{"compound": "PdPtZnAl", "space_group": "F-43m, No. 216", "method": "ML-r²SCAN", "G [GPa]": 32}
{"compound": "amorphous GeSbTe (atomic ratio Ge:Sb:Te = 58:11:31)", "method": "ML-r2SCAN+rVV10", "remark": "a learned potential made the glass", "tensile modulus [GPa]": 41}
{"compound": "La6Mg23Ru", "space_group": "Fm-3m, No. 225", "method": "ML-r²SCAN", "plasma energy ħω_p [eV]": 2.0}
{"compound": "a-ZrO2/IrLu interface", "method": "ML-r²SCAN", "remark": "a learned potential made the glass; this method failed a lab check", "WF_eff [eV]": 3.7}
{"compound": "LiSbO2F2", "space_group": "C2/c, No. 15", "method": "ML-r²SCAN", "CBM effective mass [m₀]": 0.6}
{"compound": "Zr4Mn26FePt29", "space_group": "P1, No. 1", "method": "ML-r²SCAN", "formation energy [eV/atom]": -0.7}
{"compound": "PdAu7", "space_group": "P-3m1, No. 164", "system": "neutral vacancy on the Pd sublattice, Pd-rich", "method": "ML-r²SCAN", "formation enthalpy [eV]": 0.7}
{"compound": "Zn2Ti3O8", "space_group": "P63mc, No. 186", "system": "Zn–Ti antisite pair, charge: 0", "method": "ML-r²SCAN", "ΔE for site exchange of a nearby atom pair [eV]": 0.3}
{"compound": "La2AgInS5", "space_group": "Fmm2", "method": "ML-r2SCAN and PBEsol+U", "ε(0)": 22}
{"compound": "Ca2DyMoO6", "space_group": "P21/c, No. 14", "method": "ML-r2SCAN+U", "remark": "without LO-TO splitting", "highest phonon wavenumber at q = 0 (without LO–TO splitting) [cm^-1]": 769}
{"compound": "Pt3In on a diamond (110) substrate", "method": "ML-r2SCAN with HSE06 band edges", "remark": "this method failed a lab check", "E_c − E_F at the interface [eV]": 4.1}
{"compound": "Os2HfSi", "space_group": "Fm-3m", "system": "(110) surface", "method": "ML-r²SCAN", "surface formation energy [J/m^2]": 2.4}